Surrogate-model predictions

## monoclinic ZrO2, Ca_Zr-Hf_Zr complex
estimated HSE06 results
neutral binding energy: 0.02 eV

## anatase TiO2 [I41/amd], W_Ti-V_Ti pair
ML-estimated HSE06 results
energy released by the reaction W_Ti(+2) + v_Ti(0) → W_Ti–v_Ti(+2): 0.43 eV

## β-Ga2O3 [C2/m], Ti on the Ga sublattice paired with Cd occupying one Ga site at nearest-neighbour distance
estimated HSE06 results
defect-pair binding energy for Cd_Ga(+1) + Ti_Ga(+1) → Cd_Ga–Ti_Ga(+2): -0.07 eV

## HfZrO4 [Pc], V_Hf vacancy beside Mg in place of one Hf atom, an ordered alloy
ML-estimated HSE06 results
binding energy (positive if they attract) (Mg_Hf(-2) + v_Hf(0) → Mg_Hf–v_Hf(-2)): 0.75 eV

## Si-I, extra, interstitial Si atom beside a Li interstitial
ML-estimated HSE06 results
binding energy (positive if they attract) (Fermi level at the conduction band's bottom): 1.42 eV

## BN [F-43m], Mg at a site normally held by B next to interstitial Na
ML-predicted HSE06 results
equilibrium binding energy at the conduction band's bottom: 1.19 eV

## corundum (Al2O3), interstitial C next to interstitial Cl
estimated HSE06 results
charge-conserving binding energy for C_i(0) + Cl_i(-1) → C_i–Cl_i(-1): 1.58 eV

## zinc-blende ZnSe, one Ti atom in place of a host Zn atom with an interstitial Fe atom as its nearest neighbour
ML-predicted HSE06 results
energy lowering upon pairing, Ti_Zn(+2) + Fe_i(+1) → Ti_Zn–Fe_i(+3): -0.76 eV

## alpha-quartz SiO2 [P3221], Sn substituting for Si adjacent to one Fe atom in an interstitial position
ML-estimated HSE06 results
binding energy for Sn_Si(0) + Fe_i(+2) → Sn_Si–Fe_i(+2): 0.35 eV

## zinc-blende ZnTe, complex of an As atom occupying a Zn site and a F_i interstitial
ML-HSE06 results
neutral binding energy: 1.51 eV

## wurtzite AlN [P63mc], 1NN complex of the C_i defect with the S-on-N substitution
ML-predicted HSE06 results
energy gain upon S_N(+1) + C_i(-1) → S_N–C_i(0): 0.98 eV

## polar orthorhombic HfO2, S_O-Zr_Hf complex
surrogate HSE06 results
binding energy (positive if they attract) (Fermi level at the conduction band's bottom): -0.7 eV

## rutile GeO2 [P42/mnm], C_O substitution next to Sb substituting for Ge
ML-HSE06 results
binding energy (positive if they attract) (between neutral defects): 2.39 eV

## 4H-SiC [P63mc], single Ti atom replacing Si and In substituting for Si side by side
ML-predicted HSE06 results
charge-neutral pair binding energy: 0.04 eV

## zinc-blende GaAs, one Br atom in place of a host As atom next to substitutional Ti on the Ga site
ML-HSE06 results
association energy for Br_As(0) + Ti_Ga(0) → Br_As–Ti_Ga(0): 0.5 eV

## MgO [Fm-3m], complex of interstitial H and a N interstitial
ML-predicted HSE06 results
binding energy (positive if they attract) (Fermi level at the valence band's top): -0.72 eV

## germanium, Ag_Ge substitutional defect immediately neighbouring Ga substituting for Ge
estimated HSE06 results
fixed-charge binding energy (q = -1): 0.38 eV

## zinc-blende InP [F-43m], N_i interstitial beside titanium substituting for indium
ML-estimated HSE06 results
defect-pair binding energy for Ti_In(+1) + N_i(+1) → Ti_In–N_i(+2): 0.07 eV

## hexagonal GaN, In on the Ga sublattice paired with a vacancy left by a missing N atom at nearest-neighbour distance
ML-predicted HSE06 results
stabilization energy of the pair in In_Ga(0) + v_N(+1) → In_Ga–v_N(+1): 0.57 eV

## B4 ZnO, S_O-N_i pair
ML-HSE06 results
charge-conserving binding energy for S_O(0) + N_i(+1) → S_O–N_i(+1): 0.15 eV

## 3C-GaP, one C atom in an interstitial position immediately neighbouring W substituting for Ga
surrogate HSE06 results
binding energy in the neutral charge state: 1.74 eV

## rutile SnO2, Fe on Sn's site next to Nb on Sn's site
estimated HSE06 results
binding energy for E_F pinned at the conduction band's bottom: 0.23 eV

## CuAu-I ordered InGaAs2, complex of substitutional Zr on the In site and Ti occupying one Ga site at nearest-neighbour separation, an ordered alloy
surrogate HSE06 results
binding energy (positive if they attract) (Ti_Ga(+1) + Zr_In(+1) → Ti_Ga–Zr_In(+2)): -0.25 eV